La3Zn2Al intermetallic in P4/mmm, #123 was studied in ML-r²SCAN, where its predicted Eg equals 0.00 eV. Fm-3m Al(100) on P43212 Y2Ge2O7(001) was studied in ML-r2SCAN+rVV10 with HSE06 band edges (remark: this method failed a lab check), where its n-type Schottky barrier equals 0.77 eV. the GaAs0.75Sb0.25/Al0.3125Ga0.6875As heterojunction, strained to InP (001) was studied in ML-HSE06+SOC (remark: this method failed a lab check), where its valence band offset (GaAs0.75Sb0.25 relative to Al0.3125Ga0.6875As) equals 0.31 eV. A Ba substitutional on Cs in C2 Cs1 O6 Sm1 in C2/c, #15 (growth conditions most conducive to defect formation) was studied in ML-r2SCAN with HSE06 band edges (remark: further charges may be stable), where its formation energy with the Fermi level at midgap equals 0.46 eV.